Machine-learning estimates (not first-principles results):

Calculations on the neutral V(Cu) defect in orthorhombic CuP2O6 in Pmna (copper-rich environment) with ML-r2SCAN yield a formation energy of 4.7 eV. Calculations on the neutral V(Au) defect in orthorhombic LaNb3Zn3Ni7Au2 in Cmmm (gold-rich environment) with ML-r2SCAN yield a formation energy of 1.6 eV. With ML-r2SCAN, we obtain for the neutral v(O) defect in trigonal V2O in P-31m (oxygen-rich environment) a formation energy of 5.1 eV. With ML-HSE06+D3, we obtain for the neutral V(S) defect in orthorhombic BiInS3 in Ama2 (sulfur-rich environment) a formation energy of 2.1 eV. Calculations on a neutral C vacancy in Pu2Sc2C3 in C2/m (C-rich) with ML-r2SCAN yield a formation energy of 1.3 eV. Calculations on the neutral V(Pd) defect in hexagonal Ca3Bi3Te8Pd4 in P63/mmc (palladium-rich environment) with ML-r2SCAN yield a formation energy of 0.8 eV. With ML-r2SCAN, we obtain for the neutral V(Co) defect in orthorhombic CaCo2O6 in Pbam (cobalt-rich environment) a formation energy of 5.6 eV. With ML-r2SCAN, we obtain for the neutral V(Sr) defect in orthorhombic InSr2O2(PO4) in Cmcm (strontium-rich environment) a formation energy of 9.5 eV.